According to ML-r²SCAN, Ni₂RhTi₃ in P4/mmm has a transverse sound speed of 2.55 km/s.
At the ML-r²SCAN level, AgZr₂ in Cmcm shows a transverse sound speed of 2.05 km/s.
According to ML-r²SCAN, Ba4Ca7La7 in I4/mmm has a transverse sound speed of 1.65 km/s.
At the ML-r²SCAN level, Dy₃Nd₃PPd₂Si in P4/mmm shows a transverse sound speed of 1.99 km/s.
According to ML-r2SCAN+rVV10, joséite-B (Bi₄STe₂) has a transverse sound speed of 1.51 km/s.
At the ML-r²SCAN level, Y8O4PS3 in R-3m shows a transverse sound speed of 3.55 km/s.
At the ML-r²SCAN level, As₄La₈PS₃ in R-3m shows a transverse sound speed of 2.81 km/s.
At the ML-r²SCAN level, GeSnB2 in Pmc21 shows a transverse sound speed of 3.70 km/s.